Estimated by a model fitted to DFT

Task: estimate the estimated r2SCAN+rVV10 result for a film of TiRu(111) [Pm-3m] on Zn(0001) [P6_3/mmc].
Answer: work of separation 3.72 J/m²

Q: What does estimated r2SCAN+rVV10 give for a film of SmSI(0001) [R-3m] on GaN(110) [F-43m]?
A: The work of separation is 0.26 J/m².

Task: estimate the estimated r2SCAN+rVV10 result for a film of Au(110) [Fm-3m] on BaHfN2(001) [P4/nmm] (remark: this method failed a lab check: work of separation).
Answer: work of separation 1.49 J/m²

Q: What does estimated r2SCAN+rVV10 give for a film of CaAg(001) [Cmcm] on Cu3Au(100) [Pm-3m]?
A: The work of separation is 2.28 J/m².

Q: What does estimated r2SCAN+rVV10 give for P6/mmm TiB2(10-12) on P213 CoSi(100)?
A: The work of separation is 3.94 J/m².

Q: What does estimated r2SCAN+rVV10 give for a film of NiSi2(111) [Fm-3m] on CuInSe2(101) [I-42d] (remark: this method failed a lab check: work of separation)?
A: The work of separation is 1.06 J/m².

Task: estimate the estimated r2SCAN+rVV10 result for a film of PdGa(100) [P2_13] on BaGeF6(01-12) [R-3m] (remark: this method failed a lab check: work of separation).
Answer: work of separation 0.44 J/m²

Task: estimate the estimated r2SCAN+rVV10 result for a film of Hf2Si(211) [I4/mcm] on V(110) [Im-3m].
Answer: work of separation 4.27 J/m²

Q: What does estimated r2SCAN+rVV10 give for a film of Pt2Si3(10-10) [P6_3/mmc] on Cu2CdGeS4(010) [Pmn2_1] (remark: this method failed a lab check: work of separation)?
A: The work of separation is 0.81 J/m².

Q: What does estimated r2SCAN+rVV10 give for a film of Sr(10-11) [P6_3/mmc] on ScSe(100) [Fm-3m]?
A: The work of separation is 0.91 J/m².

Task: estimate the estimated r2SCAN+rVV10 result for a film of KTaO3(100) [Pm-3m] on Ge(100) [Fd-3m].
Answer: work of separation 1.27 J/m²

Q: What does estimated r2SCAN+rVV10 give for a film of Ag(110) [Fm-3m] on HoRh(100) [Pm-3m]?
A: The work of separation is 2.76 J/m².

Q: What does estimated r2SCAN+rVV10 give for a Pt(111) coating on HfGeO4(001) (remark: this method failed a lab check: a work of adhesion's change between two substrates)?
A: The work of separation is 1.06 J/m².

Task: estimate the estimated r2SCAN+rVV10 result for a film of SrSn(111) [Cmcm] on ErAuSn(110) [F-43m] (remark: this method failed a lab check: work of separation).
Answer: work of separation 1.48 J/m²

Task: estimate the estimated r2SCAN+rVV10 result for a La(001) coating on TiSi-terminated Ti5Si3(0001) (remark: this method has passed no lab check, and failed one on pairs that react).
Answer: work of separation 2.57 J/m²

Task: estimate the estimated r2SCAN+rVV10 result for a film of NiSi2(111) [Fm-3m] on Ta3AlC2(0001) [P6_3/mmc].
Answer: work of separation 3.86 J/m²

Task: estimate the estimated r2SCAN+rVV10 result for a film of CoGa(111) [Pm-3m] on MnPt(001) [P4/mmm].
Answer: work of separation 4.38 J/m²

Task: estimate the estimated r2SCAN+rVV10 result for a film of Pd5B2(100) [C2/c] on Pd4S(110) [P-42_1c].
Answer: work of separation 3.41 J/m²

Task: estimate the estimated r2SCAN+rVV10 result for a film of V3S(110) [I-42m] on NbP(001) [I4_1md].
Answer: work of separation 3.81 J/m²

Task: estimate the estimated r2SCAN+rVV10 result for a film of ScAl3(100) [Pm-3m] on Ba2SnO4(001) [I4/mmm] (remark: this method failed a lab check: work of separation).
Answer: work of separation 1.45 J/m²

Task: estimate the estimated r2SCAN+rVV10 result for I4/m Zr5Te4(100) on I-43d Bi4Ge3O12(110) (remark: this method failed a lab check: work of separation).
Answer: work of separation 1.04 J/m²

Task: estimate the estimated r2SCAN+rVV10 result for a film of NbC(100) [Fm-3m] on Ba4Ta2O9(10-10) [P6_3/m] (remark: this method failed a lab check: work of separation).
Answer: work of separation 0.5 J/m²

Task: estimate the estimated r2SCAN+rVV10 result for a film of YOF(0001) [R-3m] on Nd2O3(0001) [P-3m1].
Answer: work of separation 1.43 J/m²

Q: What does estimated r2SCAN+rVV10 give for a film of Ta3Al2C(100) [P4_132] on Pd(100) [Fm-3m]?
A: The work of separation is 4.87 J/m².

Task: estimate the estimated r2SCAN+rVV10 result for a film of TbHg(100) [Pm-3m] on Sr2Si(001) [Pnma] (remark: this method failed a lab check: work of separation).
Answer: work of separation 1.6 J/m²

Task: estimate the estimated r2SCAN+rVV10 result for a film of Ru2Si(010) [Pnma] on K2O(110) [Fm-3m] (remark: this method failed a lab check: work of separation).
Answer: work of separation 1.19 J/m²

Task: estimate the estimated r2SCAN+rVV10 result for a film of MoS2(0001) [R3m] on BaSiO3(001) [P2_12_12_1].
Answer: work of separation 0.34 J/m²

Q: What does estimated r2SCAN+rVV10 give for a film of SiO2(001) [P4_12_12] on InNbO4(010) [P2/c]?
A: The work of separation is 2.55 J/m².

Task: estimate the estimated r2SCAN+rVV10 result for a film of V(110) [Im-3m] on Ge4As2Te7(0001) [R-3m] (remark: this method failed a lab check: work of separation).
Answer: work of separation 2.26 J/m²

Q: What does estimated r2SCAN+rVV10 give for an Al(111) coating on V2C(111) (remark: this method has passed no lab check, and failed one on pairs that react)?
A: The work of separation is 3.25 J/m².

Task: estimate the estimated r2SCAN+rVV10 result for a film of LuIr2(100) [Fd-3m] on LaMg(100) [Pm-3m].
Answer: work of separation 3.27 J/m²

Q: What does estimated r2SCAN+rVV10 give for a film of Ba2ZnN2(101) [I4/mmm] on Ba2NF(0001) [R-3m]?
A: The work of separation is 0.47 J/m².